These calculated values have been blurred a little, so none is exact.

Approximate r2SCAN | Sb_Ge or Sb_Si at the interface between Si and the Si₀.₇₅Ge₀.₂₅(001) substrate (1.66 x 10^14 cm^-2) (remark: the alloy is an ordered stand-in) | segregation energy (from the interior of Si) | about -0.1 eV
Approximate r2SCAN | Ga- or In-site Si at the In₀.₂₅Ga₀.₇₅As-on-GaAs(001) interface (1.56 x 10^14 cm^-2) | segregation energy (from the interior of In0.25Ga0.75As) | about 0.04 eV
For the Si₀.₅Ge₀.₅/Si(001) heterostructure with an interfacial Ge or Si atom replaced by Sb (1.69 x 10^14 cm^-2) (remark: the alloy is an ordered stand-in), we find the approximate HSE06 segregation energy (from the interior of Si0.5Ge0.5) to be 0.0 eV.
For the segregation energy (from the interior of Si0.5Ge0.5) of the Si₀.₅Ge₀.₅/Si(001) heterostructure with an interfacial Ge or Si atom replaced by Mg (1.69 x 10^14 cm^-2) (remark: the alloy is an ordered stand-in), approximate HSE06 yields 0.10 eV.
Property: segregation energy (from the interior of InP); system: Al- or In-site Ge at the In₀.₅Al₀.₅As-on-InP(001) interface (1.43 x 10^14 cm^-2); approximate HSE06 value: about -0.1 eV.
Our approximate r2SCAN estimate of the segregation energy (from the interior of GaAs) for oxygen occupying the arsenic site at the boundary between the Al₀.₂₅Ga₀.₇₅As layer and the underlying GaAs(001) (0.78 x 10^14 cm^-2) is -0.5 eV.
The approximate r2SCAN value of the segregation energy (from the interior of Si) for Li in an interfacial interstitial site of the Si₀.₅Ge₀.₅/Si(110) heterostructure (0.6 x 10^14 cm^-2) (remark: the alloy is an ordered stand-in) is -0.1 eV.
Approximate r2SCAN segregation energy (from the interior of Si) for Be_Ge or Be_Si at the Ge/Si(110) interface (1.59 x 10^14 cm^-2): about -1.20 eV.
Turning to oxygen occupying the nitrogen site at the boundary between the In₀.₂₅Ga₀.₇₅N layer and the underlying GaN(0001) (2.85 x 10^14 cm^-2), the approximate HSE06 segregation energy (from the interior of In0.25Ga0.75N) amounts to 0.10 eV.
For the segregation energy (from the interior of Al0.25Ga0.75As) for interstitial F at the Al₀.₂₅Ga₀.₇₅As/GaAs(001) interface (1.56 x 10^14 cm^-2), the approximate r2SCAN value is -0.05 eV.
With the approximate HSE06 functional, the segregation energy (from the interior of Si) for the Si₀.₇₅Ge₀.₂₅/Si(110) heterostructure with an interfacial Ge or Si atom replaced by S (1.19 x 10^14 cm^-2) (remark: the alloy is an ordered stand-in) works out to -0.1 eV.
If you need the segregation energy (from the interior of GaAs) for phosphorus occupying the arsenic site at the boundary between the Al₀.₅Ga₀.₅As layer and the underlying GaAs(001) (1.56 x 10^14 cm^-2), approximate HSE06 gives about -0.12 eV.
The approximate r2SCAN functional places the segregation energy (from the interior of In0.5Ga0.5As) for nitrogen occupying the arsenic site at the boundary between the In₀.₅Al₀.₅As layer and the underlying In₀.₅Ga₀.₅As(001) (0.72 x 10^14 cm^-2) at about -0.71 eV.
Entry for the Si₀.₇₅Ge₀.₂₅/Si(001) heterostructure with an interfacial Ge or Si atom replaced by Be (1.69 x 10^14 cm^-2) (remark: the alloy is an ordered stand-in): approximate HSE06 segregation energy (from the interior of Si0.75Ge0.25) = about 0.08 eV.
Next is S in place of Si at the interface of GaP on Si(001) (0.84×10¹⁴ per cm²), where approximate r2SCAN puts the segregation energy (from the interior of Si) at about -0.30 eV.
If you need the segregation energy (from the interior of Si) for Bi in place of Si at the interface of GaP on Si(001) (0.84×10¹⁴ per cm²), approximate r2SCAN gives 0.0 eV.
The segregation energy (from the interior of AlAs) for bismuth occupying the arsenic site at the boundary between the AlAs layer and the underlying GaAs(001) (1.56 x 10^14 cm^-2), according to approximate HSE06, is about -0.37 eV.
According to approximate r2SCAN, the segregation energy (from the interior of Si) for O as an interstitial at the interface of Si0.5Ge0.5 on Si(110) (1.19×10¹⁴ per cm²) (remark: the alloy is an ordered stand-in) equals -0.16 eV.
